crystal  symmetry  system  method  remark  result
orthorhombic Li6Cr2NiWO11  Imma  -  ML-hybrid DFT (HSE06)  -  ε_inf 4.44
rhombohedral Na15Re3GeO20(01-18)  R-3m  from the bulk band edges  ML-hybrid DFT (HSE06)  -  ionization potential (IP) 5.24 eV
P-Mg-O-N glass (cation ratio P:Mg = 68:32, N/(N+O) = 0.37)  -  -  ML-DFT (r2SCAN)  a learned potential made the glass  static dielectric constant 7.11
cubic Hf3Ta4Al9Sb12O48  Im-3  -  ML-DFT (r2SCAN)  -  ρ(300 K) 94 micro-ohm cm